Estimates for ideal, clean interfaces

## BaNbO3(100)/Cu3Al(001) interface
ML-predicted r2SCAN+rVV10 results
work of separation: 1.77 J/m²